Approximate values from a learned model for real and hypothetical materials (not calculations)

Within an ML model of an optimally tuned hybrid with spin-orbit coupling, tetragonal Zn₃BeAl₈O₁₆ [P4̄m2] is found to have a predicted Eg of 7.93 eV.
Within ML-r2SCAN with HSE06 band edges, an antimony dopant on a tin site (Sb_Sn) in rhombohedral Tl₃Sn₂ClF₆ [R3̄c] (remark: further charges may be stable) is found to have an E(+/0) - E_VBM of 2.68 eV.
The Ag_Zn–Zn_Ag double antisite in monoclinic Ag₂ZnGeS₄ [Pc] (charge: 0) was studied in ML-r2SCAN, where its E_f (close antisite pair) equals 0.47 eV.
the (111) cubic ordered Mg₀.₅Zn₀.₅Cu₂ surface [F4̄3m] was studied in ML-r2SCAN, where its meta-GGA (r2SCAN) adsorption energy for *H equals -0.49 eV.